Properties predicted by machine learning for materials that may not exist

Formula	Theory	n-type barrier height [eV]
Al3Sc(111) in contact with TiO2(110) (brookite structure)	ML-r²SCAN+rVV10 with HSE06 band edges	0.25